Learned estimates of DFT results for real and hypothetical materials (not calculations):

Formula; Functional; Remark; Result
amorphous Si53Sc44Al3 oxynitride with 35% N; an ML model of a learned potential; -; density 3.19 g/cm³
F4̄3m BAs (110) deposited on I4̄2m Cu₂ZnSiTe₄ (001), coincidence cell 2; ML-r2SCAN+rVV10; this method failed a lab check; work of separation 0.48 J/m²